Estimates, from a fitted model

# ML-estimated lattice constant c [angstroms]; ML-estimated coefficient of thermal conductivity [W/(m K)]
Cu2VCs2Se4 [P42/mcm], 13.5 0.91
Cu3H9Ge18S3N9Se16 [R-3], 13.9 1.77
Sc0.75Al0.25N [P63mc], 9.2 9.1
Ga6SrBa6Se16 [P-6], 10.6 0.60
BaGe2Fe2 [I4/mmm], 13.7 2.09
Al2Co3Zr5 [R-3m], 8.4 7.5
GdLiSe2 [R-3m], 18.1 1.84
CsSn0.22Ge0.78Br3 [R3m], 11.9 0.383
ZrGd3Sb5 [P63/mcm], 6.3 7.4
YbCu8.26Al3.74 [I4/mmm], 8.6 46.9
Ce2SrCF2 [R3], 12.0 2.49
Ba2SbH4F13 [P4122], 9.6 1.03
CeHO2 [I41/amd], 7.3 3.16
CuGeHo [P63mc], 6.8 6.3
CuN2Ni [P-3m1], 9.6 25.7
ZrFe6Sn6 [P6/mmm], 8.6 3.84
TlRbK2P2O8 [P-3m1], 9.3 1.51
O4SBi2 [I4/mcm], 8.7 1.20
Pt2Al4Eu [P4/ncc], 7.3 20.2
CdYAsO [R-3m], 15.4 2.61
CuIn [P63mc], 5.6 76
MgCdGe2As4 [I-4], 11.1 4.04
V4SrRb2O12 [P4/nbm], 6.4 1.49
La1.56Sr0.44CuO4 [I4/mmm], 18.0 2.80